Throughout this document, values are a machine-learned model's estimates of what the named functional would produce, not calculations or measurements. Some random noise has been added.

With exchange and correlation described by surrogate r2SCAN, the interface segregation energy (referenced to the dopant inside the semiconductor, negative if the best interface site attracts it) for amorphous In0.8Nb0.2O1.7 on Si(001) with B on a host lattice site at the interface (remark: an idealized interface; a learned potential made the glass) is -0.5 eV.
The entry for the P-on-Si substitution at the junction of Hf4CuSi4 and SiGe(110) (remark: an idealized interface) records the surrogate r2SCAN best-site segregation energy (interface minus semiconductor interior) as -1.7 eV.
Modelling Te substituting for Si at the boundary between Si(111) and a film of NiGe (remark: an idealized interface) with surrogate r2SCAN, one finds that the segregation energy (negative when the best interface site is more stable than a site inside the semiconductor) is about -1.3 eV.
Surrogate r2SCAN puts the solute segregation energy (energy with the dopant at its preferred interface site less that with it in the semiconductor) for the Pd interstitial at the ErGa3 (relaxed from COD 1525486)/Ge(001) interface (remark: an idealized interface) at -2.8 eV.
In surrogate r2SCAN, the best-site segregation energy (interface minus semiconductor interior) associated with the V (bcc)/SiGe(001) heterointerface hosting an extra Fe atom between lattice sites (remark: an idealized interface) is about -1.9 eV.
Evaluating the interfacial segregation energy for Be substituting for Ge located at the Ge(110)/CoSi2 (fluorite type) boundary (remark: an idealized interface) with surrogate r2SCAN gives -1.0 eV.
In this work, the segregation energy (negative when the best interface site is more stable than a site inside the semiconductor) for one Ge atom in place of a host Si atom at the Si(110) face beneath a layer of NbB2 (remark: an idealized interface) at the surrogate r2SCAN level is -0.1 eV.
For the Yb/Si(110) heterointerface hosting Zn substituting for Si (remark: an idealized interface), surrogate r2SCAN gives the best-site segregation energy as about -1.75 eV.
The surrogate r2SCAN number for the interfacial dopant segregation energy of S occupying one Si site at the amorphous SiO1.22N0.52/SiGe(001) interface (remark: an idealized interface; a learned potential made the glass) is about -2.1 eV.
We consider substitutional Al on the Si site at the SiGe3(001) face beneath a layer of amorphous ZrO1.71N0.19 (remark: an idealized interface; a learned potential made the glass), for which the surrogate r2SCAN minimum segregation energy (interface minus semiconductor interior, at the most favourable site) is about -0.74 eV.
